1. intermetallic NaCa3In (Cmcm): ML-r2SCAN+rVV10 compression modulus 21.5 GPa
2. melt-quenched amorphous iron-cobalt-tantalum-boron (45 at.% Fe, 16 at.% Co, 5 at.% Ta and 34 at.% B): ML-r²SCAN (remark: a learned potential made the glass; the modulus is about 15% above a fully relaxed glass's) Young modulus 213 GPa